Task: estimate the ML-r2SCAN meta-GGA result for tetragonal Y3RuIn2 (space group P4/mmm).
Answer: Debye temperature θD 263 K

Q: What does ML-r2SCAN meta-GGA give for La2PdMgAs2O2 (space group P-4m2)?
A: The Debye temperature θD is 298 K.

Q: What does ML-r2SCAN meta-GGA give for triclinic Y3NbO7 (space group P-1)?
A: The Debye temperature θD is 561 K.

Q: What does ML-r2SCAN meta-GGA give for La2Ir4GaP3 (space group P-4m2)?
A: The Debye temperature θD is 317 K.